| formula | space group | system | functional | remark | result |
|---|---|---|---|---|---|
| Zn4BeS5 | I-4m2, no. 119 | point defect Al_Zn | ML-HSE06 | further charges may be stable | E(+/0) - E_VBM 3.69 eV |
| Ge3F10 | P1, no. 1 | - | ML-r2SCAN | - | r2SCAN-calculated ε_inf 2.36 |
| TiRh3/ZnSe (110) contact | - | - | ML-r²SCAN with HSE06 band edges | this method failed a lab check | φBn 0.83 eV |
| zinc pyrovanadate | C2/c, no. 15 | point defect Pd_Zn | ML-DD-RSH-CAM | further charges may be stable | E(0/−) - E_VBM 4.62 eV |
| amorphous Co42Al36Si22 oxynitride with 40% N | - | - | ML-r2SCAN | a learned potential made the glass | zero-frequency dielectric constant 10.9 |
| Cu (001)/Hf-terminated aluminium diboride-type HfB2 (0001) | - | - | ML-r²SCAN+rVV10 | this method failed a lab check | interfacial work of separation 4.31 J/m2 |
| Mg3GaCuSiGe3Se10 | I-4, no. 82 | - | ML-r²SCAN+rVV10 | - | average lattice thermal conductivity κL at room temperature without isotope scattering (Boltzmann transport equation, r2SCAN) 2.01 W/(m·K) |
| Ir (111)/single-layer PtS2 junction | - | - | ML-r²SCAN+rVV10 | - | unrelaxed interfacial cleavage energy 1.78 J/m2 |
| Cmcm TiSi2(021) on P42/mnm SnO2(100), fit 2 | - | - | ML-r²SCAN+rVV10 with HSE06 band edges | this method failed a lab check | φBn -0.47 eV |
| RbDy8SiTe4Se6 | P-6m2, no. 187 | - | ML-r²SCAN+rVV10 | 4f levels left out | predicted band gap Eg 0.00 eV |
| BaBeSe2 | Pca21, no. 29 | - | ML-r²SCAN+rVV10 | - | modulus of elasticity in shear 23.5 GPa |
| Al4SnS7 | Pc | - | ML-r²SCAN+rVV10 | - | modulus of elasticity in shear 21.2 GPa |
| Y3Au2/BAs (110) contact | - | - | ML-r2SCAN | - | specific interface energy γi -1.01 J/m2 |
| Cs2TeF6(10-11) surface | P63mc, no. 186 | from the bulk band edges | ML-HSE06 | - | E_vac − E_VBM 6.75 eV |
| HfMg3Zn2In2O10 | Pmn21, no. 31 | - | ML-r2SCAN | - | predicted band gap Eg 2.35 eV |
| C4H7CoNO5 | P21/c, no. 14 | - | ML-r²SCAN+rVV10 and HSE06 | - | static k value 4.27 |
| Zr4Zn3In27Bi8P2 | P4/mmm, no. 123 | - | ML-r2SCAN | - | enthalpy of formation -0.13 eV atom⁻¹ |
| Al2Bi2Te8S5 | P-1 | - | an ML model of a calculation of effective masses (r²SCAN on HSE06+D3's structure, without spin-orbit coupling) | - | direction-averaged hole mass 0.60 mₑ |
| YSn22SbO48 | Cmm2 | - | ML-r²SCAN, with PBEsol's ε∞ | - | static k value 12.7 |
| Si0.15625Ge0.84375/Si0.6875Ge0.3125 on Si(001) | - | - | ML-HSE06 + spin-orbit coupling | this method failed a lab check | valence-band offset (Si0.15625Ge0.84375 minus Si0.6875Ge0.3125) 0.56 eV |
| VP/AlSb (001) contact | - | - | ML-r²SCAN with HSE06 band edges | this method failed a lab check | φBn 1.00 eV |
| CuGa3Cr8Se16 | P-4m2 | - | ML-r²SCAN+rVV10 | - | enthalpy of formation -0.76 eV atom⁻¹ |
| trilithium arsenide | P63/mmc, no. 194 | temperature: 300 K | ML-r²SCAN+rVV10 | - | isotopically pure lattice thermal conductivity 3.5 W/(m·K) |
| tetragonal CoPt (001) on rhombohedral CaPtF6 (01-12) | - | - | ML-r²SCAN+rVV10 | this method failed a lab check | interfacial work of separation 1.89 J/m2 |
| PdTe2/single-layer SnSe junction | - | - | ML-r²SCAN+rVV10 with HSE06 band edges | this method failed a lab check | φBn 1.09 eV |
| Zn4TeSe3 | P-43m, no. 215 | point defect O_Zn, growth conditions giving the lowest defect formation energy | ML-r²SCAN+rVV10 with HSE06 band edges | further charges may be stable | defect formation energy at mid-gap 2.68 eV |
| a-Ga23.5Zn13.4W3.6O59.5 | - | - | ML-r²SCAN+rVV10 | a learned potential made the glass | formation energy -1.92 eV atom⁻¹ |
| NiSi2 (110)/single-layer BiOI junction | - | - | ML-r²SCAN+rVV10 with HSE06 band edges | this method failed a lab check | φBn -0.22 eV |
| Hg0.375Mg0.625Te/Cd0.3125Mg0.6875S0.1875Te0.8125 on In0.25Al0.75As(001) | - | - | ML-HSE06 + spin-orbit coupling | this method failed a lab check | conduction-band offset (Cd0.3125Mg0.6875S0.1875Te0.8125 minus Hg0.375Mg0.625Te) 0.36 eV |
| junction between In0.9375Ga0.0625P0.5625Sb0.4375 and Al0.6875In0.3125P, coherently strained to (001)-oriented In0.5625Al0.4375P | - | - | ML-HSE06 + spin-orbit coupling | this method failed a lab check | valence-band offset (In0.9375Ga0.0625P0.5625Sb0.4375 minus In0.3125Al0.6875P) 1.37 eV |
| a-SiO2 with a FeGa metal gate | - | - | ML-r2SCAN | a learned potential made the glass; this method failed a lab check | WF_eff 4.26 eV |
| Sr2ZnGe3 | Fmmm, no. 69 | - | ML-r2SCAN | - | modulus of elasticity in shear 38.5 GPa |